{"compound": "orthorhombic rubidium cobalt protactinium sulfide (RbCoPaS3)", "space_group": "Cmcm", "system": "(130) slab", "method": "ML-RPBE", "E_ads of CO (RPBE) [eV]": -0.88}
{"compound": "tetragonal silicon diselenide", "space_group": "I-42d", "system": "one selenium and one silicon atom with their lattice sites swapped, charge: 0", "method": "ML-r2SCAN meta-GGA", "total energy change on exchanging the positions of two nearby atoms [eV]": 4.92}
{"compound": "CdZnSi2As4", "space_group": "I-4", "method": "ML-r2SCAN meta-GGA", "static dielectric constant": 13.2}
{"compound": "CdSSe (87.5% Se)–GaAsSb (81.25% Sb) heterointerface grown on InAs(001)", "method": "ML-HSE06 + SOC", "remark": "this method failed a lab check", "valence band offset ΔE_v (positive if lower in GaAs0.1875Sb0.8125) [eV]": -1.42}
{"compound": "Sr2NiWO6", "space_group": "Fm-3m", "system": "(110) surface, from the bulk band edges", "method": "ML-r2SCAN+U", "VBM depth below vacuum [eV]": 6.56}
{"compound": "rhombohedral nickel nitride (Ni3N2)", "space_group": "R-3c", "system": "(10-10) slab", "method": "ML-DFT (PBEsol)", "work function Φ [eV]": 5.03}
{"compound": "PbGeO3–La0.5Y0.5AlO3 heterointerface grown on LaAlO3(001)", "method": "an ML model of a dielectric-dependent hybrid + SOC", "remark": "this method failed a lab check", "valence band offset ΔE_v (positive if lower in La0.5Y0.5AlO3) [eV]": 1.00}
{"compound": "a-SiO2/a-HfO2 heterostructure with a ternary oxide interlayer of 50 cation% Nd and 50 cation% Sc at a cation sheet density of 3.6×10¹⁴ cm⁻²", "method": "ML-r2SCAN meta-GGA", "remark": "a learned potential made the glass; this method failed a lab check; the HfO2 is largely crystalline", "Vth change [V]": -0.381}
{"compound": "tetragonal lanthanum yttrium scandium antimonide (LaYSc4Sb6)", "space_group": "I4", "method": "ML-r2SCAN+rVV10", "E_f [eV atom⁻¹]": -1.20}
{"compound": "monoclinic Ba3CrAs3S11", "space_group": "P2_1/c", "system": "N substituting for S", "method": "ML-r2SCAN+rVV10 with HSE06 band edges", "remark": "further charges may be stable", "ε(0/−) − E_v [eV]": 1.25}
{"compound": "interface between Sn(100) and WSi2(101)", "method": "ML-r2SCAN+rVV10", "remark": "this method failed a lab check", "work of separation W_sep [J/m^2]": 1.67}
{"compound": "CsAs4O6I", "space_group": "P6/mmm", "system": "at 300 K", "method": "ML-r2SCAN+rVV10", "κ_lat without phonon-isotope scattering [W/(m K)]": 5.1}
{"compound": "Nb3Ta on top of a-HfO2, with 7 interfacial O atoms per nm²", "method": "ML-r2SCAN meta-GGA", "remark": "a learned potential made the glass; this method failed a lab check", "effective work function of the metal on the dielectric [eV]": 4.09}
{"compound": "orthorhombic intermetallic Zn2NiPt3", "space_group": "Pmmm", "system": "neutral Ni vacancy, μ_Ni at the Ni-rich limit", "method": "ML-r2SCAN meta-GGA", "E_form [eV]": 0.85}
{"compound": "Th4HgN", "space_group": "P21/c", "system": "(10-1) surface", "method": "ML-r2SCAN meta-GGA", "surface formation energy [J/m^2]": 1.15}
{"compound": "CaY3Pt4", "space_group": "Pm", "method": "ML-r2SCAN meta-GGA", "predicted energy gap [eV]": 0.00}